ML-r²SCAN gives orthorhombic BiZnScS4 (#74) an elastic modulus c44 of 35 GPa. ML-r²SCAN gives monoclinic Y2NiZn2 (#12) an elastic modulus c44 of 32 GPa. ML-r²SCAN gives SmV6Sn6 (P6/mmm) an elastic modulus c44 of 80 GPa. ML-r²SCAN predicts that La2MgZn3Ga4 (P-4m2) has an elastic modulus c44 of 60 GPa.